{"compound": "LiCu2O2", "space_group": "Pnma", "system": "(001) surface", "method": "ML-r2SCAN+rVV10", "ionization potential (IP) [eV]": 3.9}
{"compound": "C₃₂H₃₀S₂(101) surface", "space_group": "P1̄", "method": "ML-r2SCAN meta-GGA", "ionization potential (IP) [eV]": 4.9}
{"compound": "Pt₄SrP₆(101̄4) surface", "space_group": "R3̄", "method": "ML-r2SCAN+rVV10", "ionization potential (IP) [eV]": 4.5}
{"compound": "ZnNa₂SiTe₄(101) surface", "space_group": "I4̄2m", "method": "ML-r2SCAN meta-GGA", "ionization potential (IP) [eV]": 4.6}
{"compound": "AlGa₃Se₄(112̄0) surface", "space_group": "P3m1", "method": "ML-r2SCAN+rVV10", "ionization potential (IP) [eV]": 5.6}
{"compound": "CdB₂GeN₄(110) surface", "space_group": "Pmn2₁", "method": "ML-r2SCAN meta-GGA", "ionization potential (IP) [eV]": 5.2}
{"compound": "SnCdNa₂Te₂Se₂(100) surface", "space_group": "C2", "method": "ML-r2SCAN meta-GGA", "ionization potential (IP) [eV]": 5.1}
{"compound": "RbHSeO₃(011) surface", "space_group": "P1̄", "method": "ML-r2SCAN meta-GGA", "ionization potential (IP) [eV]": 6.0}